Rough figures, taken from calculations and perturbed at random

* monoclinic HfO2, Nb on the Hf sublattice immediately neighbouring the Ca-on-Hf substitution: approximate HSE06 -2/-3 level relative to the VBM 5.12 eV